# Values estimated by a neural network for known or invented materials (not first-principles results)

compound	symmetry	system	method	heat capacity at constant volume (Cv) [MJ/(m³ K)]
Nd6Si4S17	P-1	at 300 K	ML-DFT-r2SCAN	1.60
LiAl3SiSb2	P3m1, no. 156	at 300 K	ML-DFT-r2SCAN	1.51
Al2V2In3O12	P-1, no. 2	at 300 K	ML-DFT-r2SCAN	2.69
Sr2Ge3O8	C2/m, no. 12	at 300 K	ML-DFT-r2SCAN	2.45